compound  space group  case  theory  remark  result
GdS2H(10-2)  No. 11  -  ML-PBEsol  -  γ_surf 0.3 J/m2
ZrHf3N2(001)  No. 38  -  ML-r²SCAN  -  γ_surf 2.3 J/m2
F-43m BP(110) on R-3m CsICl2(01-12)  -  -  ML-r2SCAN+rVV10 with HSE06 band edges  -  barrier height for holes going from BP to CsICl2 0.5 eV
glassy Si–Ti–Al–O (26 at.% Si, 5.1 at.% Ti, 2.7 at.% Al and 66.2 at.% O)  -  -  an ML model of a learned potential  -  volumetric mass density 2.3 g cm⁻³
Nb3BiNa11KO16  No. 1  neutral oxygen-site vacancy, μ_O at the O-rich limit  ML-r²SCAN  -  formation energy E_f 2.0 eV
ErBO2Te  No. 36  oxygen-site vacancy, at the allowed chemical potentials that minimize its formation energy  ML-r2SCAN with HSE06 band edges  further charges may be stable  defect formation energy E^f for a mid-gap Fermi level 1.9 eV
In0.1875Ga0.8125N/AlN heterojunction, pseudomorphic on In0.125Ga0.875N(0001)  -  -  ML-HSE06+SOC  this method failed a lab check  barrier height for electrons going from In0.1875Ga0.8125N to AlN 1.7 eV
amorphous Sn68Ga18Zn10In4 oxide  -  -  ML-r2SCAN with HSE06's shift  a learned potential made the glass; this method failed a lab check  estimated optical band gap (Tauc) 2.3 eV
monolayer ZrNCl on Rh(111)  -  -  ML-r2SCAN+rVV10 with HSE06 band edges  this method failed a lab check  n-type Schottky barrier 0.3 eV
β-Al1.25In0.25Ga0.5O3/β-Al0.75In0.25GaO3 heterojunction, pseudomorphic on β-AlGaO3(010)  -  -  an ML model of a dielectric-dependent hybrid+SOC  this method failed a lab check  barrier height for electrons going from β-Al1.25In0.25Ga0.5O3 to β-Al0.75In0.25GaO3 -0.2 eV
amorphous Ca68Hf21Ti11  -  -  ML-r²SCAN  a learned potential made the glass  energy of formation from the elements 0.2 eV per atom
VRbF6  No. 148  -  ML-r²SCAN  -  formation enthalpy -3.1 eV per atom
In0.1875Al0.8125As0.25Sb0.75/GaAs0.1875Sb0.8125 heterojunction, pseudomorphic on GaSb(110)  -  -  ML-HSE06+SOC  this method failed a lab check  barrier height for electrons going from In0.1875Al0.8125As0.25Sb0.75 to GaAs0.1875Sb0.8125 -0.7 eV
B2H4C8Se3S3  No. 14  -  ML-r2SCAN+rVV10  -  estimated bandgap 1.9 eV
SnS2 monolayer contacted by Zn (10-10)  -  -  ML-r2SCAN+rVV10  -  work of separation without relaxation 0.5 J/m2
glassy GaAsSe (atomic ratio Ga:As:Se = 37:34:29)  -  -  ML-r2SCAN+D3  a learned potential made the glass  estimated band gap excluding tail states 1.7 eV
AgGaSe2 (101) (I-42d) on YBO3 (100) (Cmcm)  -  -  ML-r2SCAN+rVV10 with HSE06 band edges  -  barrier height for holes going from AgGaSe2 to YBO3 2.7 eV
glassy Al–Si–O–N (21.9 at.% Al, 21.9 at.% Si, 15.2 at.% O and 41 at.% N)  -  -  ML-r2SCAN+rVV10  a learned potential made the glass  energy of formation from the elements -1.7 eV per atom
I4/mmm NbGa3(101) on P4/nmm BaHI(001)  -  -  ML-r2SCAN+rVV10 with HSE06 band edges  this method failed a lab check  n-type Schottky barrier 1.4 eV
AlGaCo4Ti2  No. 123  -  ML-PBEsol  -  incompressibility 199 GPa
Ru3Ir18Ni8Cr3Ta2  No. 166  -  ML-r²SCAN  -  shear modulus 166 GPa
NpGePdO6  No. 51  -  ML-r²SCAN  -  direction-averaged phonon thermal conductivity of the isotopically pure crystal at 300 K from the Boltzmann transport equation with r2SCAN 11 W/mK
MnYSrBa3SiS9  No. 11  -  ML-r2SCAN+rVV10  -  incompressibility 48 GPa
Nb4CuNi3O12  No. 1  -  ML-r²SCAN  -  high-frequency dielectric constant 9
FePt (101) (P4/mmm)/SiB3 (110) (Imma) contact  -  -  ML-r2SCAN+rVV10 with HSE06 band edges  this method failed a lab check  n-type Schottky barrier 1.0 eV
MgCd3S4  P-43m  Mg on Cd's site, in the growth that favours it most  ML-r2SCAN with HSE06 band edges  further charges may be stable  defect formation energy E^f for a mid-gap Fermi level 0.0 eV
HfAg2CaF8  No. 47  -  ML-r²SCAN  -  formation enthalpy -3.2 eV per atom
Ga6Zn8Cu3Y2  No. 166  -  ML-r²SCAN  -  ρ(300 K) 18 uOhm cm
Au2CoF8(20-1)  No. 12  -  ML-r2SCAN+U+rVV10  -  γ_surf 0.4 J/m2
chalcopyrite AlGaN2  -  magnesium dopant on a gallium site  ML-HSE06  further charges may be stable  (0/1-) charge transition level above the VBM 0.6 eV
C49-type TiSi2 (111) with an Au (001) overlayer  -  -  ML-r2SCAN+rVV10  this method failed a lab check  reversible work per unit area to separate the interface into two free surfaces 2.4 J/m2
La5B36P24(101)  No. 123  -  ML-r²SCAN  -  γ_surf 1.4 J/m2